Surrogate-model predictions

With estimated r2SCAN+rVV10, we obtain for Ca2SnO4(010) on a MnF2(100) substrate an interface separation energy of 1.21 J/m^2. With estimated r2SCAN+rVV10, we obtain for NiB(010) on a SrSnO3(010) substrate (remark: this method failed a lab check: work of separation) an interface separation energy of 1.67 J/m^2. With estimated r2SCAN+rVV10, we obtain for ScPdSb(110) on a Sc2S3(001) substrate an interface separation energy of 1.06 J/m^2. Calculations on Pm-3m Cu3Au(111) on F-43m ZnS(110) with estimated r2SCAN+rVV10 (remark: this method failed a lab check: work of separation) yield an interface separation energy of 1.09 J/m^2. Calculations on HfTe5(010) on an YSi(001) substrate with estimated r2SCAN+rVV10 yield an interface separation energy of 0.96 J/m^2. With estimated r2SCAN+rVV10, we obtain for PdAs2(111) on an AlSb(111)B substrate (remark: this method failed a lab check: work of separation) an interface separation energy of 1.71 J/m^2. With estimated r2SCAN+rVV10, we obtain for PdGe(111) on an Al(110) substrate an interface separation energy of 2.48 J/m^2. With estimated r2SCAN+rVV10, we obtain for the Sc(0001)/CaF2(111) interface (remark: this method failed a lab check: a work of adhesion's change between two substrates) a work of interfacial separation per unit area of 0.75 J/m^2.